Calculated results with some random noise added

formula & system & theory & remark & result \\
\hline
wurtzite GaN & one Mn atom in place of a host Ga atom directly beside interstitial F & approximate HSE06 & Mn_Ga–F_i can rearrange into a lower defect; F_i can rearrange into a lower defect & stabilization energy of the pair in Mn_Ga(0) + F_i(-1) → Mn_Ga–F_i(-1) 0.77 eV \\
polar orthorhombic HfO2 & Sc on Hf's site next to a vacancy of O & approximate HSE06 & - & binding energy of the complex formed via Sc_Hf(0) + v_O(+2) → Sc_Hf–v_O(+2) 0.79 eV \\